ML estimates for materials that may not exist (not first-principles results)

formula; space group; theory; result
Ba8AlO2; C2/m; ML-r2SCAN+rVV10; states at Fermi level 0.571 per eV per atom
rhombohedral CoAgO3; #167; ML-r2SCAN+U; lowest plasma frequency 2.02 eV
monoclinic Sn2CdGeSeS3; #8; ML-r²SCAN; largest longitudinal e 1.15 C/m²
tetragonal Ti4TaPt; #123; ML-r²SCAN; transverse sound speed 2.24 km/s